Estimates, from a fitted model

For each compound: ML-estimated high-frequency relative permittivity; ML-estimated melting point [kelvins]; ML-estimated average atomic volume [Å^3]
Al0.6208O0.0192In0.13Ga0.23N: 4.5 2175 11.26
CoTlS$_2$: 11 1062 19.85
Pb$_{0.15}$Sn$_{0.85}$Te: 46 1037 31.8
RhSr$_2$RbF$_8$: 2.2 1185 15.93
Ni$_2$TcO$_4$: 5.3 1777 10.28
TbCuO3: 7.6 1713 11.55
La$_{0.9}$Y$_{0.1}$N$_{0.94}$: 10 2168 18.30
NaGeHN$_2$: 3.3 996 12.52
La2CdO4: 4.3 1923 16.20
MoHfNi$_2$O$_6$: 4.8 1935 10.64
Y2Zn2S5: 5.7 1541 22.1
ZrMg$_3$BaN$_4$: 5.6 1802 14.43
Sb0.6Sn0.4Te: 41 803 31.7
GeP$_2$S$_6$: 5.2 721 24.5
Dy$_{0.4}$Sm$_{0.6}$TaO$_4$: 4.5 2176 12.73
Cd$_{0.8}$Mg$_{0.2}$As$_2$: 11 919 24.9
Al0.74In0.26N: 4.6 2268 11.56
DyKGeO$_4$: 3.1 1758 15.39
Ge$_2$Sc$_2$Te$_4$Se: 17 1220 26.9
Al$_2$GeS$_4$: 6.0 1150 21.4
LuBr$_3$ (lutetium tribromide): 3.4 1227 33.2
Cs$_{0.94}$Rb$_{0.06}$Cl: 2.6 892 36.0
SnZr$_2$S$_6$ (R3, #146): 7.3 1370 22.8
Li$_{0.98}$Ag$_{0.02}$Cl: 2.7 846 17.17